Estimated by a model fitted to DFT

When P6_322 Ni3N(11-21) deposited on Pm-3m CoAl(110) is calculated with ML-estimated r2SCAN+rVV10, the W_sep is 3.84 J m⁻². When Fm-3m Al(111) deposited on Pnma Ca2SiO4(010) is calculated with ML-estimated r2SCAN+rVV10 (remark: this method failed a lab check: work of separation), the W_sep is 1.03 J m⁻². We ran ML-estimated r2SCAN+rVV10 on Pnnm CaCl2(110) deposited on I-42m Cu2HgSiTe4(001) and found that its W_sep is 0.32 J m⁻². When Cmcm Fe3Al2Si4(010) deposited on Fm-3m Co(110) is calculated with ML-estimated r2SCAN+rVV10, the W_sep is 4.41 J m⁻². We ran ML-estimated r2SCAN+rVV10 on Pnnm PtGe2(010) deposited on Pm-3m NbO(100) and found that its W_sep is 2.82 J m⁻². We ran ML-estimated r2SCAN+rVV10 on Pm-3m ScPt3(100) on Fm-3m Co2FeAl(100) and found that its W_sep is 5.22 J m⁻². When R-3m HgIn(01-12) deposited on Fd-3m PrMg2(110) is calculated with ML-estimated r2SCAN+rVV10, the W_sep is 2.12 J m⁻². We ran ML-estimated r2SCAN+rVV10 on Pm-3m YZn(100) on Cmmm Ta5B6(010) and found that its W_sep is 3.91 J m⁻².